Q: What does ML-r²SCAN+rVV10 give for KBiO3 (Pm-3m)?
A: The E is 200 GPa.

Q: What does ML-DFT-r2SCAN give for SnIr2Mg2 (#71)?
A: The E is 126 GPa.

Task: estimate the ML-DFT-r2SCAN result for CaCoPd4Al2 (P-6m2).
Answer: E 99 GPa

Task: estimate the ML-DFT-r2SCAN result for Zr2Pu6Rb2B2O25 (#156).
Answer: E 92 GPa

Task: estimate the ML-DFT-r2SCAN result for HfPbO4 (#65).
Answer: E 214 GPa

Q: What does ML-r²SCAN+U give for FeWO4Br (P4/nmm)?
A: The E is 40.4 GPa.

Task: estimate the ML-DFT-r2SCAN result for Cd2GeO4 (Fddd).
Answer: E 106 GPa

Q: What does ML-DFT-r2SCAN give for Ti2Li3TlS5 (#187)?
A: The E is 84 GPa.

Task: estimate the ML-r²SCAN+U result for V4BaO8 (#12).
Answer: E 92 GPa

Task: estimate the ML-DFT-r2SCAN result for NiCoMg4 (#123).
Answer: E 100 GPa

Task: estimate the ML-r²SCAN+rVV10 result for Al2Sn2PtPd7 (#25).
Answer: E 137 GPa

Q: What does ML-DFT-r2SCAN give for Sm8ZrAs7Pd8 (P-31m)?
A: The E is 121 GPa.